Calculated results with some random noise added

## monoclinic HfO<sub>2</sub> [#14], Ta–Al defect pair (Ta<sub>Hf</sub>–Al<sub>Hf</sub>)
approximate DFT-HSE06 results
(-/2-) level relative to the valence band maximum: 5.13 eV

## wurtzite AlN [#186], Mg–Ca defect pair (Mg<sub>Al</sub>–Ca<sub>Al</sub>)
approximate DFT-HSE06 results
(0/-) level's depth below the conduction band minimum: 4.5 eV

## A-La<sub>2</sub>O<sub>3</sub>, Zr–F defect pair (Zr<sub>La</sub>–F<sub>O</sub>)
approximate DFT-HSE06 results
remark: a level of Zr_La(0) may be missing
pairing energy ((F<sub>O</sub>–Zr<sub>La</sub>)<sup>•</sup> formed from F<sub>O</sub><sup>•</sup> + Zr<sub>La</sub><sup>×</sup>, > 0 is attractive): -0.21 eV

## 4H-SiC, C–Sc defect pair (C<sub>i</sub>–Sc<sub>Si</sub>)
approximate DFT-HSE06 results
(+/0) level relative to the valence band maximum: 1.18 eV

## zinc-blende BN, interstitial C diffusion, charge state 0
approximate DFT-r2SCAN results
energy barrier for three-dimensional migration: 1.68 eV

## Si-I, Si–Bi defect pair (Si<sub>i</sub>–Bi<sub>Si</sub>)
approximate DFT-HSE06 results
pairing energy (neutral pair from neutral constituents, > 0 is attractive): -0.24 eV

## rhombohedral LaAlO<sub>3</sub>, interstitial Fe diffusion, charge state 0
approximate DFT-HSE06 results
remark: At the highest saddle the closed shell isn't the lowest electronic state; If the spin changes on the way, to 2 unpaired electrons, the barrier in r2SCAN could be as low as 1.96 eV; If the spin changes on the way, to 2 unpaired electrons, the barrier in HSE06 could be as low as 1.80 eV
energy barrier for three-dimensional migration: 2.43 eV

## beta-Ga<sub>2</sub>O<sub>3</sub>, Mg–In defect pair (Mg<sub>Ga</sub>–In<sub>Ga</sub>)
approximate DFT-HSE06 results
pairing energy (neutral pair from neutral constituents, > 0 is attractive): 0 eV

## Al2O3 [C2/m], S migration by the vacancy mechanism, θ-phase, on O's site, paired with a vacancy of O, charge 0
approximate DFT-HSE06 results
remark: At the highest saddle the closed shell isn't the lowest electronic state
migration barrier height along [0 1 0]: 4.67 eV

## wurtzite GaN [P63mc], Cd on Ga's site next to Ge on Ga's site
approximate DFT-HSE06 results
pairing energy ((Cd<sub>Ga</sub>–Ge<sub>Ga</sub>)<sup>×</sup> formed from Cd<sub>Ga</sub>′ + Ge<sub>Ga</sub><sup>•</sup>, > 0 is attractive): 0.45 eV

## HfZrO4 [Pc], Ge migration by the interstitial mechanism, ordered ferroelectric, charge +4
approximate DFT-r2SCAN results
migration barrier height along [1 0 0]: 2.26 eV